Surrogate-model predictions

I4/m Nb5Se4(110) on P42/mnm TaO2(100) by ML-r²SCAN+rVV10 => ideal work of separation (W_sep) 0.69 J m⁻²
cubic Pd(100) grown on cubic PbS(100) by ML-r²SCAN+rVV10 (remark: this method failed a lab check: work of separation) => ideal work of separation (W_sep) 2.09 J m⁻²
orthorhombic Ag2BaSnS4(010) grown on rhombohedral TlBiS2(0001) by ML-r²SCAN+rVV10 => ideal work of separation (W_sep) 0.34 J m⁻²
P63/mmc Lu(10-10) on R-3m HgIn(11-20) by ML-r²SCAN+rVV10 => ideal work of separation (W_sep) 2.46 J m⁻²
Pm-3m VIr3(111) on P63/m PrBr3(10-10) by ML-r²SCAN+rVV10 (remark: this method failed a lab check: work of separation) => ideal work of separation (W_sep) 0.56 J m⁻²
orthorhombic NiB(110) grown on hexagonal NbB2(0001) by ML-r²SCAN+rVV10 => ideal work of separation (W_sep) 5.01 J m⁻²
P6/mmm LaZn5(0001) on Pm-3m LaCd(111) by ML-r²SCAN+rVV10 => ideal work of separation (W_sep) 2.73 J m⁻²
cubic NbC(100) grown on tetragonal PrOCl(001) by ML-r²SCAN+rVV10 (remark: this method failed a lab check: work of separation) => ideal work of separation (W_sep) 0.4 J m⁻²
hexagonal BN(0001) grown on orthorhombic BaZnOS(001) by ML-r²SCAN+rVV10 => ideal work of separation (W_sep) 0.28 J m⁻²
hexagonal MgB2(10-10) grown on cubic V3Sb(111) by ML-r²SCAN+rVV10 => ideal work of separation (W_sep) 6.13 J m⁻²
orthorhombic Pt2Ge3(001) grown on rhombohedral KHoS2(0001) by ML-r²SCAN+rVV10 (remark: this method failed a lab check: work of separation) => ideal work of separation (W_sep) 0.33 J m⁻²
hexagonal Nb3S4(10-10) grown on cubic Ir2P(110) by ML-r²SCAN+rVV10 => ideal work of separation (W_sep) 2.14 J m⁻²
monoclinic In2Ge2O7(010) grown on orthorhombic Ag3PS4(010) by ML-r²SCAN+rVV10 => ideal work of separation (W_sep) 0.6 J m⁻²
tetragonal SrO2(001) grown on monoclinic ScNbO4(110) by ML-r²SCAN+rVV10 => ideal work of separation (W_sep) 0.5 J m⁻²
cubic CdTe(100) grown on rhombohedral CuGaO2(01-12) by ML-r²SCAN+rVV10 => ideal work of separation (W_sep) 0.41 J m⁻²
Pnma GdGaO3(100) on Ia-3 Dy2O3(110) by ML-r²SCAN+rVV10 => ideal work of separation (W_sep) 1.92 J m⁻²
cubic ZrRu(111) grown on tetragonal WSi2(110) by ML-r²SCAN+rVV10 => ideal work of separation (W_sep) 4.85 J m⁻²
hexagonal SrPd5(10-10) grown on cubic Ti3InN(110) by ML-r²SCAN+rVV10 => ideal work of separation (W_sep) 5.05 J m⁻²
W(110) (Im-3m) grown on tetragonal Pt3Ge(112) by ML-r²SCAN+rVV10 => ideal work of separation (W_sep) 4.92 J m⁻²
cubic TaC(100) grown on cubic Rb2SnCl6(100) by ML-r²SCAN+rVV10 (remark: this method failed a lab check: work of separation) => ideal work of separation (W_sep) 0.34 J m⁻²
monoclinic TaSb2(001) grown on orthorhombic PtSi(011) by ML-r²SCAN+rVV10 => ideal work of separation (W_sep) 2.65 J m⁻²
P-3m1 Sc2C(01-11) on Pnma SrY2O4(001) by ML-r²SCAN+rVV10 (remark: this method failed a lab check: work of separation) => ideal work of separation (W_sep) 1.48 J m⁻²
tetragonal Nb4N5(100) grown on monoclinic Ni5Ge3(100) by ML-r²SCAN+rVV10 => ideal work of separation (W_sep) 2.58 J m⁻²
NiSi2(110) covered by Pb(001) by ML-r²SCAN+rVV10 (remark: this method has passed no lab check, and failed one on pairs that react) => separation work 1.12 J m⁻²
tetragonal PdHg(111) grown on cubic NbN(100) by ML-r²SCAN+rVV10 => ideal work of separation (W_sep) 1.83 J m⁻²
Hf-terminated HfB2(0001) covered by Ir(111) by ML-r²SCAN+rVV10 (remark: this method has passed no lab check, and failed one on pairs that react) => separation work 6.21 J m⁻²
orthorhombic CaTi2O4(001) grown on hexagonal BN(0001) by ML-r²SCAN+rVV10 (remark: this method failed a lab check: work of separation) => ideal work of separation (W_sep) 0.75 J m⁻²
hexagonal Ru7B3(10-10) grown on orthorhombic BaSi2O5(100) by ML-r²SCAN+rVV10 (remark: this method failed a lab check: work of separation) => ideal work of separation (W_sep) 1.31 J m⁻²
hexagonal ZrNi3(10-11) grown on orthorhombic NiSi(011) by ML-r²SCAN+rVV10 => ideal work of separation (W_sep) 4.28 J m⁻²
Fd-3m LuIr2(100) on Pm-3n Nb3Ge(110) by ML-r²SCAN+rVV10 => ideal work of separation (W_sep) 5.36 J m⁻²
W(110) (Im-3m) grown on orthorhombic TaB(010) by ML-r²SCAN+rVV10 => ideal work of separation (W_sep) 6.37 J m⁻²
cubic CsAu(110) grown on orthorhombic Sr2SnS4(100) by ML-r²SCAN+rVV10 => ideal work of separation (W_sep) 0.61 J m⁻²